Surrogate-model predictions

* P63mc GaN(10-10)/6H SiC(0001)A junction: estimated r²SCAN+rVV10 work of separation 3.88 J/m²